Estimates for ideal, clean interfaces

Task: estimate the ML-estimated r2SCAN+rVV10 result for the cubic LuRh2(111)/rhombohedral MgTiO3(0001) interface (remark: this method failed a lab check: work of separation).
Answer: work of separation per unit area 2.93 J m-2